Machine-learning estimates, not calculations

compound, method, remark, ideal work of separation [J m-2]
Pm-3m ScRh3(100) on F-43m InAs(100), ML-r2SCAN+rVV10, this method failed a lab check: work of separation, 3.46